| crystal | space group | functional | result |
|---|---|---|---|
| Si13H22O2 | P2_1, monoclinic | ML-r2SCAN+rVV10 | hole mass 4.6 m0 |
| C24H30N8O6Ge2 | P-1 | ML-r2SCAN+rVV10 | hole mass 10.3 m0 |
| ordered Cs0.5K0.5CaAs | P4mm, tetragonal | ML-r2SCAN+rVV10 | hole mass 2.62 m0 |
| TiAg4Ge3Bi2O13 | P2_1, monoclinic | ML-r2SCAN | hole mass 5.9 m0 |
| ordered BeTe0.6Se0.4 | C2, monoclinic | ML-r2SCAN+rVV10, averaged at 300 K | average effective mass of holes 0.49 m0 |
| vanadium(III) bromide | P-1, triclinic | ML-r2SCAN+U+rVV10 | hole mass 5.0 m0 |
| Ti5Cr4SiO18 | P-1, triclinic | ML-r2SCAN+U | hole mass 11.8 m0 |
| Rb2BaThS4 | P2/m | ML-r2SCAN+rVV10 | hole mass 1.45 m0 |
| Cu5O4 | Cmmm, orthorhombic | ML-r2SCAN | hole mass 2.06 m0 |
| Ca9H9BrI2O4 | P2_1, monoclinic | ML-r2SCAN+rVV10 | hole mass 5.0 m0 |
| SrCsBrCl2 | P4/mmm, tetragonal | ML-r2SCAN+rVV10 | hole mass 2.29 m0 |
| C4H8AgFN8 | P-1 | ML-r2SCAN+rVV10 | hole mass 6.1 m0 |